Estimated by a model fitted to DFT

crystal & theory & remark & separation work [J/m²] \\
\hline
monoclinic TaSb$_{2}$(001)/orthorhombic MgSiN$_{2}$(010) interface & ML-estimated r2SCAN+rVV10 & this method failed a lab check: work of separation & 2.24 \\
rhombohedral SbI$_{3}$(01$\bar{1}$2)/orthorhombic V$_{2}$MoO$_{8}$(010) interface & ML-estimated r2SCAN+rVV10 & - & 0.36 \\